| Crystal | Symmetry | Theory | Hole effective mass mp* [m_0] |
|---|---|---|---|
| Ca2CoRuO6 | P-1, #2 | ML-r2SCAN+U | 3 |